| Formula | Space group | Theory | Remark | Result |
|---|---|---|---|---|
| rhombohedral VNi<sub>3</sub>GeRu<sub>3</sub>(11-20) | R3m | ML-r2SCAN | - | specific surface energy 2.37 J m⁻² |
| In<sub>0.1875</sub>Ga<sub>0.8125</sub>As<sub>0.4375</sub>Sb<sub>0.5625</sub>/GaSb, (001) orientation, at the in-plane lattice constant of In<sub>0.875</sub>Ga<sub>0.125</sub>As | - | ML-HSE06 + spin-orbit coupling | this method failed a lab check | CBM of the second layer relative to the first layer 0.47 eV |
| monoclinic Mo<sub>12</sub>ScYLi<sub>2</sub>S<sub>16</sub> | P2<sub>1</sub>/c | ML-r²SCAN+rVV10 | - | effective hole mass 2.74 m_e |
| Im-3m Mo(111)/F-43m BP(111)A junction, coincidence cell 2 | - | ML-r²SCAN+rVV10 | this method failed a lab check | work per unit area to separate the interface into two free surfaces 4.42 J m⁻² |
| InP<sub>3</sub> deposited on ZnO(000-1) | - | ML-r²SCAN with HSE06 band edges | this method failed a lab check | electron Schottky barrier 0.10 eV |
| HoCo₂Ga₂ | I4/mmm | ML-PBEsol | - | room-temperature resistivity 23.0 μΩ-cm |
| monoclinic Ti<sub>6</sub>Zn<sub>6</sub>Cu<sub>3</sub>Si<sub>3</sub>Mo | Pm | ML-r2SCAN | - | predicted VBM–CBM gap 0.00 eV |
| Au3In on SiGe(110) | - | ML-r2SCAN | - | specific interfacial energy 0.51 J m⁻² |
| monoclinic PtTa<sub>6</sub>MgCa<sub>5</sub>O<sub>23</sub> | C2/m | ML-HSE06 | - | ε<sub>∞</sub> 4.03 |
| monoclinic RbCaN<sub>3</sub>H<sub>6</sub> | P2<sub>1</sub>/c | ML-r2SCAN | - | ε<sub>∞</sub> 2.72 |
| monoclinic HfO<sub>5</sub>Se | Pm | ML-HSEsol | - | predicted VBM–CBM gap 4.92 eV |
| I4/mmm Th2N2Te(102) on F-43m CdTe(110) | - | ML-r²SCAN+rVV10 with HSE06 band edges | - | VBM of the film relative to the substrate 0.31 eV |
| Fm-3m Pd(100) on P212121 GeF2(101) | - | ML-r²SCAN+rVV10 with HSE06 band edges | this method failed a lab check | electron Schottky barrier 2.77 eV |
| Ca5Sn2N6 | Cmce | ML-r2SCAN | - | electron effective mass 0.29 m_e |
| interface between a-Zr<sub>0.9</sub>Al<sub>0.1</sub>O<sub>1.95</sub> and InP | - | ML-r²SCAN with hybrid band edges | a learned potential made the glass; this method failed a lab check | electron tunneling barrier 2.18 eV |
| Y12Cu2Ru2O7 | Pnma | ML-r2SCAN | - | bulk modulus K 113 GPa |
| SiGe (81.25% Ge)/SiGe (25% Ge), (001) orientation, at the in-plane lattice constant of Si | - | ML-HSE06 + spin-orbit coupling | this method failed a lab check | VBM of the first layer relative to the second layer 0.59 eV |
| monoclinic C<sub>2</sub>H<sub>3</sub>K<sub>2</sub>O<sub>5</sub>As | P2<sub>1</sub>/c | ML-r²SCAN+rVV10 | - | effective hole mass 22.7 m_e |
| monoclinic sodium niobium fluoride (Na<sub>3</sub>NbF<sub>7</sub>) | Cm | ML-r2SCAN | - | electron effective mass 23.6 m_e |
| triclinic ordered K<sub>0.5</sub>Na<sub>0.5</sub>Bi<sub>5</sub>Se<sub>8</sub> | P-1 | ML-HSE06 | - | predicted VBM–CBM gap 1.28 eV |
| AlAs/In<sub>0.0625</sub>Al<sub>0.4375</sub>Ga<sub>0.5</sub>As, (001) orientation, at the in-plane lattice constant of AlAs<sub>0.5625</sub>P<sub>0.4375</sub> | - | ML-HSE06 + spin-orbit coupling | this method failed a lab check | VBM of the first layer relative to the second layer -0.38 eV |
| tetragonal intermetallic MgTa | P4/mmm | ML-r2SCAN | - | room-temperature resistivity 19.0 μΩ-cm |
| melt-quenched amorphous Si–Al–Y–O (21.4 at.% Si, 12.5 at.% Al, 1.8 at.% Y and 64.3 at.% O) | - | ML-r2SCAN | a learned potential made the glass | predicted band gap including tail states 4.67 eV |
| Mg16Si9 | Fm-3m | ML-PBEsol | - | bulk modulus K 56 GPa |